These calculated values have been blurred a little, so none is exact.

[approximate dielectric-dependent hybrid+SOC] The valence band offset of AgTaO<sub>3</sub> with respect to BaSn<sub>0.25</sub>Ge<sub>0.75</sub>O<sub>3</sub> for the AgTaO<sub>3</sub>/BaGe<sub>0.75</sub>Sn<sub>0.25</sub>O<sub>3</sub> interface, strained to BaSn<sub>0.25</sub>Ge<sub>0.75</sub>O<sub>3</sub> (001) is about 0.05 eV.
[approximate HSE06] The (0/-2) defect level below the bottom of the conduction band for a complex of a La monovacancy and a F dopant on an O site in A-type La<sub>2</sub>O<sub>3</sub> (remark: the host may rearrange around F_O–v_La(0); F_O–v_La can rearrange into a lower defect) is 3.8 eV.
This section concerns Be<sub>i</sub> migration in zinc-blende ZnSe (F-43m, no. 216, 2+ charge state), whose E<sub>mig</sub> for 3D diffusion in approximate HSE06 is about 0.9 eV.
In the case of In on Si's site next to Sn on Si's site in diamond cubic Si (Fd-3m) (remark: at or just beyond a band edge in HSE06), the (+1/0) defect level below the bottom of the conduction band from approximate HSE06 is about 0.50 eV.
Approximate r2SCAN predicts the minimum energy found with respect to the nearest pair for charge -1 and defect–defect distance 4.0 Å for a complex of a Si dopant on a Hf site and a N dopant on an O site in ferroelectric orthorhombic HfO<sub>2</sub> to be 0.26 eV.
The table lists the approximate HSE06+SOC change in electron Schottky barrier height for substitutional Se on Ge site 5 of plane 4, with 2 Ge and 2 Si nearest neighbors, in wide sample 4 of an amorphous Ti<sub>0.50</sub>(Si,Ge)0.50 contact to Si<sub>0.5</sub>Ge<sub>0.5</sub> as about -0.24 eV.
